Estimates, from a fitted model

# ML-estimated bandgap [electron volts]; ML-estimated shear modulus [GPa]
Eu2MnNiO6: 1.46 74
S$_{0.1}$Se$_{2.9}$Y$_{2}$: 2.11 28.7
ordered Mg$_{0.25}$Hg$_{0.75}$Te: 0.42 13.8
Ag$_{7}$GeSe$_{5}$I: 0.96 12.4
Sb2Ge3Se9: 1.59 13.0
CBrO: 4.17 5.7
Ta$_{2}$Mg$_{0.24}$Zn$_{2.76}$O$_{8}$: 4.45 56
SnSbSCl$_{2}$: 1.87 11.9